Estimated by a model fitted to DFT

Within surrogate r²SCAN+rVV10, a Fm$\bar{3}$m NaI(100)/F$\bar{4}$3m Li$_2$AgSb(100) junction is found to have a work of separation of 0.6 J m⁻². a P6$_3$/mmc Zr$_2$InN(0001)/Fm$\bar{3}$m Cs$_2$TeBr$_6$(111) junction was studied in surrogate r²SCAN+rVV10 (remark: this method failed a lab check: work of separation), where its work of separation equals 2.04 J m⁻². a Cmcm YGe(010)/Pm$\bar{3}$m PrMg(100) junction was studied in surrogate r²SCAN+rVV10, where its work of separation equals 1.79 J m⁻². a Pm$\bar{3}$m ZrRu(111)/P6$_3$/mcm Sc$_5$Si$_3$(0001) junction was studied in surrogate r²SCAN+rVV10, where its work of separation equals 4.52 J m⁻². a Fm$\bar{3}$m TaN(100)/R$\bar{3}$m Bi(0001) junction was studied in surrogate r²SCAN+rVV10, where its work of separation equals 0.91 J m⁻². Within surrogate r²SCAN+rVV10, Pm-3m VTc(110) on P42/mnm Ti2N(110) is found to have a work of separation of 4.19 J m⁻². Within surrogate r²SCAN+rVV10, Ti(0001) in contact with ReB$_2$(11$\bar{2}$0) (rhenium diboride type) (remark: this method has passed no lab check, and failed one on pairs that react) is found to have a work of separation of 6.07 J m⁻². Within surrogate r²SCAN+rVV10, a Pnnm FeSe$_2$(101)/Amm2 KNbO$_3$(100) junction is found to have a work of separation of 0.3 J m⁻². Within surrogate r²SCAN+rVV10, a Fm$\bar{3}$m Cu(110)/P$\bar{3}$m1 Rb$_2$PtC$_2$(10$\bar{1}$0) junction (remark: this method failed a lab check: work of separation) is found to have a work of separation of 0.49 J m⁻². Pm-3m NdHg(110) on Cmcm ZrGe2(021) was studied in surrogate r²SCAN+rVV10, where its work of separation equals 2.04 J m⁻². Fd-3m YIr2(111) on C2/m Sc2Si2O7(110) was studied in surrogate r²SCAN+rVV10 (remark: this method failed a lab check: work of separation), where its work of separation equals 1.6 J m⁻². Within surrogate r²SCAN+rVV10, a Pm$\bar{3}$m MgPd(110)/Pnma NdBO$_3$(100) junction (remark: this method failed a lab check: work of separation) is found to have a work of separation of 1.07 J m⁻². Within surrogate r²SCAN+rVV10, Ce(111) on KMgF3(110) (cubic perovskite structure) (remark: this method failed a lab check: a work of adhesion's change between two substrates) is found to have a work of separation of 0.83 J m⁻². a Fm$\bar{3}$m Pd(111)/F$\bar{4}$3m NiMnSb(110) junction was studied in surrogate r²SCAN+rVV10, where its work of separation equals 3.55 J m⁻². Rh(001) in contact with K-terminated KMgF$_3$(001) (cubic perovskite type) was studied in surrogate r²SCAN+rVV10 (remark: this method failed a lab check: a work of adhesion's change between two substrates), where its work of separation equals 0.41 J m⁻². a P4/mmm TaRu(101)/P4$_2$/nmc ZrO$_2$(101) junction was studied in surrogate r²SCAN+rVV10 (remark: this method failed a lab check: work of separation), where its work of separation equals 2.43 J m⁻². Within surrogate r²SCAN+rVV10, Fm-3m PtSn2(110) on I-42d CuAlSe2(110) (remark: this method failed a lab check: work of separation) is found to have a work of separation of 0.61 J m⁻². R-3m PtCoO2(11-20) on Pm-3m ZrRu(100) was studied in surrogate r²SCAN+rVV10, where its work of separation equals 4.73 J m⁻². Within surrogate r²SCAN+rVV10, a P$\bar{4}$2$_1$c Pd$_4$Se(100)/P$\bar{3}$1c Ti$_6$O(0001) junction is found to have a work of separation of 5.34 J m⁻². Within surrogate r²SCAN+rVV10, an Im$\bar{3}$m Mo(110)/Pnma GeSe(100) junction (remark: this method failed a lab check: work of separation) is found to have a work of separation of 2.25 J m⁻². Within surrogate r²SCAN+rVV10, a Pm$\bar{3}$m TiRu(100)/R$\bar{3}$m CuCrO$_2$(01$\bar{1}$2) junction (remark: this method failed a lab check: work of separation) is found to have a work of separation of 3.18 J m⁻². Within surrogate r²SCAN+rVV10, a P6$_3$/mmc Ti$_2$GaN(0001)/Fm$\bar{3}$m TiC(100) junction is found to have a work of separation of 4.29 J m⁻². Within surrogate r²SCAN+rVV10, a P$\bar{4}$3m Cu$_3$VS$_4$(110)/Pnma YF$_3$(010) junction is found to have a work of separation of 0.46 J m⁻². Within surrogate r²SCAN+rVV10, an I4$_1$/amd Mo$_2$N(001)/Fm$\bar{3}$m PbS(111) junction (remark: this method failed a lab check: work of separation) is found to have a work of separation of 0.91 J m⁻². Within surrogate r²SCAN+rVV10, a P6/mmm VB$_2$(10$\bar{1}$1)/Fm$\bar{3}$m Co$_2$FeAl(100) junction is found to have a work of separation of 4.24 J m⁻². P6/mmm TiB2(10-12) on P63/mmc MnSb(10-10) was studied in surrogate r²SCAN+rVV10, where its work of separation equals 2.32 J m⁻². an I4/mmm HfH$_2$(101)/Ibam SiS$_2$(010) junction was studied in surrogate r²SCAN+rVV10 (remark: this method failed a lab check: work of separation), where its work of separation equals 0.36 J m⁻². an I4$_1$md TaAs(001)/Cmc2$_1$ WP$_2$(010) junction was studied in surrogate r²SCAN+rVV10, where its work of separation equals 3.61 J m⁻². an I4/m Hf$_5$Te$_4$(110)/Imma BaAg$_2$(011) junction was studied in surrogate r²SCAN+rVV10, where its work of separation equals 0.88 J m⁻². Within surrogate r²SCAN+rVV10, an I4/mmm WSi$_2$(110)/Fm$\bar{3}$m Co$_2$FeAl(111) junction is found to have a work of separation of 4.27 J m⁻². Within surrogate r²SCAN+rVV10, a R$\bar{3}$c Ni$_3$C(01$\bar{1}$2)/P$\bar{3}$m1 MgAl$_2$C$_2$(10$\bar{1}$1) junction (remark: this method failed a lab check: work of separation) is found to have a work of separation of 3.27 J m⁻². Within surrogate r²SCAN+rVV10, I-42d ZnGeP2(110) on P21/c Ba2TiO4(10-1) is found to have a work of separation of 1.09 J m⁻².